formula; symmetry; method; predicted E_g [eV]
TaFe₈Mo₃N₇; P3̄, trigonal; ML-r²SCAN; 0.00